Surrogate-model predictions

InI(010) (Cmcm) on GeO2(10-11) (P3121); ML-r2SCAN+rVV10; work of separation per unit area 0.82 J m⁻²
Cu(001) on Si2N2O(110) (sinoite structure); ML-r2SCAN+rVV10 (remark: this method failed its lab check); interface separation energy 1.71 J m⁻²
R-3m LiPb(11-20) on P-31c Ti6O(0001); ML-r2SCAN+rVV10; work of separation per unit area 2.25 J m⁻²
WTe2(001) (Pmn21) on SnO2(110) (P42/mnm); ML-r2SCAN+rVV10 (remark: this method failed a lab check: work of separation); work of separation per unit area 0.42 J m⁻²
BiInO3(010) (Pna21) on Zn2SnO4(100) (Imma) [spinel (110)]; ML-r2SCAN+rVV10; work of separation per unit area 1.92 J m⁻²
Nb2B3(010) (Cmcm) on NiF2(110) (P42/mnm); ML-r2SCAN+rVV10 (remark: this method failed a lab check: work of separation); work of separation per unit area 1.33 J m⁻²
Fm-3m TiC(100) on Pm-3m CuAu3(110); ML-r2SCAN+rVV10; work of separation per unit area 2.14 J m⁻²
NiAl(110) on V2O5(001) (shcherbinaite structure); ML-r2SCAN+rVV10 (remark: this method failed a lab check: a work of adhesion's change between two substrates); interface separation energy 1.36 J m⁻²
I4/mmm SrO2(001) on I-42m Zr3GeO8(001); ML-r2SCAN+rVV10; work of separation per unit area 1.04 J m⁻²
AlInAs2(100) (P-4m2) [zincblende (110)] on ScTaO4(110) (P2/c); ML-r2SCAN+rVV10; work of separation per unit area 0.9 J m⁻²
Ga(111) (Cmce) on GaAs(100) (F-43m); ML-r2SCAN+rVV10 (remark: this method failed a lab check: work of separation); work of separation per unit area 1.3 J m⁻²
Fm-3m CdO(100) on F-43m AlAs(110); ML-r2SCAN+rVV10; work of separation per unit area 1.43 J m⁻²
Nb4AlC3(0001) (P63/mmc) on Nb2Se(001) (C2/m); ML-r2SCAN+rVV10; work of separation per unit area 2.55 J m⁻²
Cr2AlC(0001) (P63/mmc) on TiGe2(111) (Fddd); ML-r2SCAN+rVV10; work of separation per unit area 3.88 J m⁻²
SrZrO3(010) (Pnma) on BaWO4(001) (I41/a); ML-r2SCAN+rVV10; work of separation per unit area 1.42 J m⁻²
V(100) (Im-3m) on Cu2ZnGeS4(110) (I-42m); ML-r2SCAN+rVV10 (remark: this method failed a lab check: work of separation); work of separation per unit area 2.97 J m⁻²